Learned estimates of DFT results for materials that may not exist (not simulated directly).

At the ML-HSE06 level, the F₆InNaSi(112̄0) surface (P312, No. 149) (from the bulk band edges) shows an ionisation energy of 7.17 eV.
At the ML-r2SCAN with hybrid band edges level, a-In₀.₉Nd₀.₁O₁.₂₉N₀.₁₄ on GaN (remark: a learned potential made the glass; this method failed a lab check; 4f levels left out) shows an electron injection barrier of -1.44 eV.
At the ML-r2SCAN level, Y₂Au on AlGaAs₂ (110) shows an areal energy density of the interface of -1.08 J m-2.
According to ML-r2SCAN, AlGa₇Sb₈ (P4/mbm, No. 127) has an effective hole mass of 0.304 m₀.
At the ML-r2SCAN level, Na on 4H-SiC (0001̄) shows an areal energy density of the interface of 1.95 J m-2.
At the ML-r2SCAN+rVV10 with HSE06 band edges level, P-62m Pt2Ge(10-11) on P3121 GeO2(10-10) (remark: this method failed a lab check) shows an n-type barrier height of 2.27 eV.
At the ML-r2SCAN level, Yb₃Ge₅ on Si (001) shows an areal energy density of the interface of 0.76 J m-2.
At the ML-r2SCAN level, RbAgRhF6 (P312) (remark: without LO-TO splitting) shows a top zone-centre optical mode of 532 cm^-1.
According to ML-HSE06, the AsLiMn(101) surface (P4/nmm, No. 129) (from the bulk band edges) has an ionisation energy of 3.80 eV.
According to ML-r2SCAN+U, CaNiO₄Zr (Pmma, No. 51) has a predicted bandgap energy of 2.87 eV.
At the ML-r2SCAN+rVV10 level, IrRhSn₂ (P3̄m1, No. 164) shows a heat of formation of -0.36 eV per atom.
At the ML-r2SCAN level, AuCu₃ on GaP (110) shows an areal energy density of the interface of 1.01 J m-2.
At the ML-r2SCAN with hybrid band edges level, a-Pt₀.₈Er₀.₂O₁.₁₆N₀.₅ on 1L-MoSe₂ (remark: a learned potential made the glass; this method failed a lab check; 4f levels left out) shows an electron injection barrier of 0.58 eV.
At the ML-r2SCAN and HSE06 level, Rb9Li3Y12H2Cl36 (P21) shows a static dielectric constant κ of 8.5.
According to ML-r2SCAN, Ag₂Pd₉V (P4/mmm, No. 123) has a predicted bandgap energy of 0.00 eV.
According to ML-r2SCAN, O₆PbTi₂ (Pbcn, No. 60) has a heat of formation of -2.53 eV per atom.